Compound & Space group & Method & Result \\
\hline
Nb14RuPt & Cmmm & ML-r²SCAN & L* (CIELAB colour) 84.0 \\
Sr$_6$IrSn$_2$ & Amm2, no. 38 & ML-r²SCAN & N(E$_F$) including spin-orbit coupling 0.446 per eV per atom \\
Sc$_2$Ti$_6$InMo$_3$Au$_3$ & Fmmm, no. 69 & ML-r²SCAN & reflectivity (650 nm) 58.2 % \\
Mn$_2$AgNi & I422, no. 97 & ML-r²SCAN & maximum local moment m$_{max}$ 3.9 μ_B \\
NbTa4Ru5 & P4/mmm & ML-r²SCAN & minimum plasma frequency 3.37 eV \\
Nb2Zn2Ga & C2/m & ML-r²SCAN & solar absorptivity of the opaque material 44.8 % \\
MgCr$_5$B$_6$ & C2/m, no. 12 & ML-r²SCAN & maximum plasma frequency 1.85 eV \\
YbNO$_3$ & Pmmn, no. 59 & ML-r²SCAN & predicted E$_g$^dir 0.37 eV \\